Antimony replacing aluminum (Sb_Al) in ZnAl2SnAs4 (Pmn21) was studied in ML-r²SCAN with HSE06 band edges (remark: further charges may be stable), where its (+/0) CTL above the VBM equals 1.03 eV.
Li2NiF5 (C2/c) was studied in ML-r²SCAN+U, where its electron band mass equals 13.9 mₑ.
Ba2AgTe3Ge4 (P-4m2) was studied in ML-r²SCAN, where its modulus of rigidity equals 18.4 GPa.
Within ML-r²SCAN+U, Zn15NiV16O48 (P1) is found to have an effective hole mass of 11.1 mₑ.